SbO5N [C2/c] | ML-r²SCAN | optical permittivity ε_opt: 3.07
Ca2NaC6S2 [P3m1] | ML-r2SCAN+D4 | predicted bandgap energy: 0.00 eV
Ca2LiNSe [Pbcm] | ML-r²SCAN | clamped-ion permittivity ε_∞ computed with the r2SCAN functional: 5.26
amorphous Al0.65Zr0.35O1.675 | ML-r²SCAN (remark: a learned potential made the glass) | static relative permittivity ε_r: 13.8